Estimated by a model fitted to DFT

With estimated HSE06 hybrid DFT, we obtain for Ti on Hf's site next to interstitial Cu in monoclinic HfO2 (P21/c) a binding energy of the complex (energy cost of separating the pair) for Ti_Hf^× + Cu_i^•• -> (Ti_Hf–Cu_i)^•• of 0.39 eV.